Machine-learning estimates, not calculations

Cu2O (space group Pn-3m), Co migration by the interstitial mechanism, cuprite, charge +1 / estimated HSE06 / migration energy 0.61 eV